Surrogate-model predictions

| compound | functional | remark | result |
|---|---|---|---|
| LaCd (100) covered by LaTe (100) | ML-r2SCAN+rVV10 | - | ideal work of separation (W$_{sep}$) 1.18 J/m² |
| P63mc InN(11-20) on Fm-3m Li2S(110) | ML-r2SCAN+rVV10 | - | ideal work of separation (W$_{sep}$) 0.82 J/m² |
| CuTe (001) covered by TaB$_2$ (10-12) | ML-r2SCAN+rVV10 | - | ideal work of separation (W$_{sep}$) 1.5 J/m² |
| SrMg$_2$Sb$_2$ (10-11) covered by Re (10-10) | ML-r2SCAN+rVV10 | this method failed a lab check: work of separation | ideal work of separation (W$_{sep}$) 1.67 J/m² |
| Fm-3m TbN(100) on P4/nmm LiOH(001) | ML-r2SCAN+rVV10 | - | ideal work of separation (W$_{sep}$) 1.5 J/m² |
| Na (110) in contact with NbSi$_2$ (0001) | ML-r2SCAN+rVV10 | this method has passed no lab check, and failed one on pairs that react | separation work 1.2 J/m² |
| Ag (100) covered by NiSb$_2$ (010) | ML-r2SCAN+rVV10 | - | ideal work of separation (W$_{sep}$) 1.41 J/m² |
| Pnma SrH2(011) on Pnnm CaCl2(010) | ML-r2SCAN+rVV10 | - | ideal work of separation (W$_{sep}$) 0.69 J/m² |